# Estimates from a network trained on simulations

With ML-r2SCAN meta-GGA, we obtain for the (100) TiF surface (#225) an E_vac − EF of 3.04 eV.
Calculations on the (001) Sr2MnHfO6 surface (#87) with ML-r2SCAN meta-GGA yield a surface energy of 1.40 J m-2.
Calculations on the (10-2) Mg5Zr2O8F2 surface (#14) (from the bulk band edges) with ML-r2SCAN meta-GGA yield an ionization potential (IP) of 6.09 eV.
Calculations on the KTaO3/SrZrO3 interface (substrate: KTa0.5Nb0.5O3(001)) with an ML model of a dielectric-dependent hybrid+SOC (remark: this method failed a lab check) yield a band offset CBM(SrZrO3) − CBM(KTaO3) of 1.90 eV.